Estimates for ideal, clean interfaces

[ML-estimated r2SCAN+rVV10] Pnma Ni2Si(100) on Fm-3m MgS(100) (remark: this method failed a lab check: work of separation): work of separation = 1.48 J/m2
[ML-estimated r2SCAN+rVV10] PtSi (100) on a Ti2AlN (0001) substrate: work of separation = 4.44 J/m2
[ML-estimated r2SCAN+rVV10] β-W (110) on a TiAl (110) substrate: work of separation = 4.3 J/m2
[ML-estimated r2SCAN+rVV10] Ag2SeO4 (001) on a trigonal La2O3 (0001) substrate: work of separation = 0.91 J/m2
[ML-estimated r2SCAN+rVV10] P63/mmc WB2(0001) on Fm-3m Pt(111): work of separation = 5.81 J/m2
[ML-estimated r2SCAN+rVV10] PtCoO2 (0001) on a ScTe (10-13) substrate: work of separation = 4.42 J/m2
[ML-estimated r2SCAN+rVV10] Ba2ZrO4 (110) on a Rb2HgO2 (001) substrate: work of separation = 0.31 J/m2
[ML-estimated r2SCAN+rVV10] PdHg (111) on a SrHg (100) substrate: work of separation = 2.38 J/m2
[ML-estimated r2SCAN+rVV10] P63/mmc Hf(10-10) on P63/mmc Ti2GaN(10-10): work of separation = 2.78 J/m2
[ML-estimated r2SCAN+rVV10] TiAlN2 (110) [rock salt (100)] on a TiSe2 (0001) substrate: work of separation = 1.21 J/m2
[ML-estimated r2SCAN+rVV10] Sr2TiO4 (001) on a BaSrTi2O6 (110) [perovskite (100)] substrate: work of separation = 3.01 J/m2
[ML-estimated r2SCAN+rVV10] PdCu3 (110) on a Nb3Pt (110) substrate: work of separation = 4.71 J/m2
[ML-estimated r2SCAN+rVV10] Ga (111) on an YGe3 (001) substrate: work of separation = 1.59 J/m2
[ML-estimated r2SCAN+rVV10] LaCuO3 (10-14) on a TaO2 (100) substrate: work of separation = 3.11 J/m2
[ML-estimated r2SCAN+rVV10] PtIn2 (111) on a TlInS2 (10-12) substrate (remark: this method failed a lab check: work of separation): work of separation = 0.71 J/m2
[ML-estimated r2SCAN+rVV10] SrTiO3 (100) on a Pb2O3 (10-1) substrate: work of separation = 1.11 J/m2